Formula, Symmetry, System, Functional, Result
ruthenium (Ru), P6_3/mmc, (0001) facet, ML-RPBE, ΔE_CH3* (RPBE) 0.6 eV
(0001) Y2CSe surface, P6_3/mmc, -, an ML model of the study of adsorption in HSE06 (starting from r2SCAN's structures), adsorption energy E_ads of CO calculated with the HSE06 hybrid functional -1.6 eV
(11-20) CsRb2Np3O12 surface, P3c1, -, ML-r2SCAN, NH3 adsorption energy (r2SCAN) -1.2 eV
Sb2SiS, Cmcm, (010) surface, an ML model of the study of adsorption in HSE06 (starting from r2SCAN's structures), adsorption energy E_ads of CO calculated with the HSE06 hybrid functional 0.0 eV
(111) ZnCo7 surface, Fm-3m, -, ML-RPBE, ΔE_CO* (RPBE) -1.5 eV
(011) MnZnSiW surface, Aea2, -, ML-r2SCAN, adsorption energy E_ads of H at the r2SCAN level -0.8 eV
GdHfB4, P6/mmm, (0001) surface, ML-r2SCAN, OH adsorption energy (r2SCAN) -2.5 eV
(112) Zr10Ti5N8 surface, P4_2/mcm, -, an ML model of the study of adsorption in HSE06 (starting from r2SCAN's structures), S adsorption energy (HSE06) -3.9 eV
GdSnTaO6, Pna21, (010) surface, ML-RPBE, ΔE_HCOO* (RPBE) -0.4 eV
(011) TbCu5Zn surface, Pnma, -, ML-r2SCAN, adsorption energy E_ads of H at the r2SCAN level -0.6 eV
Sr3PtTe4, Pmn21, (100) surface, an ML model of the study of adsorption in HSE06+D4 (starting from r2SCAN's structures), ΔE_ads(CO) at the HSE06-D4 level -1.1 eV
Ni3RuSb3, Pm, (013) surface, ML-r2SCAN, adsorption energy E_ads of O at the r2SCAN level 0.7 eV
(001) Sc2MoN surface, Pmm2, -, an ML model of the study of adsorption in HSE06 (starting from r2SCAN's structures), O adsorption energy (HSE06) -2.3 eV
(0001) TaNbRu surface, P3m1, -, ML-r2SCAN, NH3 adsorption energy (r2SCAN) -1.2 eV
(010) HfCo3Ni2 surface, Cmmm, -, ML-r2SCAN, adsorption energy E_ads of N at the r2SCAN level -1.4 eV
(111) Fe15Ir surface, Pm-3m, -, ML-RPBE, DFT (RPBE) adsorption energy for H* -0.6 eV
(121) SrSnS3 surface, Cmcm, -, ML-RPBE, DFT (RPBE) adsorption energy for O* 1.6 eV
(011) PtGeNi surface, Imma, -, ML-r2SCAN, CH3 adsorption energy (r2SCAN) 0.4 eV
(101) ordered Na0.5Li1.5Ge surface, Pnma, -, ML-RPBE, DFT (RPBE) adsorption energy for H* -0.1 eV
(0001) AmSe surface, R-3m, -, ML-RPBE, DFT (RPBE) adsorption energy for O* -1.3 eV
(101) YSc2Ag3 surface, P4/mmm, -, ML-RPBE, DFT (RPBE) adsorption energy for H* -0.7 eV
(001) CaNi4Si2 surface, Pnma, -, ML-RPBE, DFT (RPBE) adsorption energy for N* -0.3 eV
(110) NiGaSi2 surface, Pmc2_1, -, ML-RPBE, DFT (RPBE) adsorption energy for O* -0.6 eV
CuTiSnS4, Imma, (011) surface, an ML model of the study of adsorption in HSE06 (starting from r2SCAN+rVV10's structures), adsorption energy E_ads of CO calculated with the HSE06 hybrid functional -0.5 eV